Estimates, from a fitted model

# ML-estimated bulk modulus [GPa]; ML-estimated highest zone-centre phonon frequency [meV]
Sn44S8 is 46 25.6
LiZn4V3O12 [#122] is 100 114
NbSb [Fm-3m] is 120 26.3
P2O is 16 101
ZnBi2S4 [#227] is 48 38.8
AlW2C is 260 79.0
Sn(WO3)2 is 80 105
As1.13Sb0.5Bi0.5 [#194] is 47 23.9
Sb2N is 48 58.6
NH4V4O6Br is 78 268
SiCI3F3 [#12] is 8 144
K2CaC2S6 is 19 135
PbHg3Se4 is 39 22.4
CeAl5Ir is 110 47.8
Ti0.9Pd0.1C0.9 is 240 87.4
ZnC4O4F2 is 15 243
LiSc0.99Cr0.01SiO4 is 130 122
BaMn(AsO4)2 is 61 117
SrLi4V3F21 is 22 98.2
Hf2IrC is 220 71.8
W3N is 360 72.2
CsGa(SiO3)2 is 50 140
KAl20Cr2 is 80 48.7
Y4Mg2Mn6Ge7 is 90 36.5